# Estimates from a network trained on simulations for real and hypothetical materials (not calculations)

Formula; Functional; Density [g/cm³]
Si0.85Sc0.15O1.925 glass; an ML model of a learned potential; 2.33
Ge0.06Si0.21Se0.56S0.17 glass; an ML model of a learned potential; 2.97